| Formula | Space group | Case | Theory | DFT-r2SCAN adsorption energy of atomic sulfur [eV] |
|---|---|---|---|---|
| rhombohedral ZnHf(BO$_3$)$_2$ | R$\bar{3}$, no. 148 | (10$\bar{1}$4) surface | ML-DFT (r2SCAN) | 0.99 |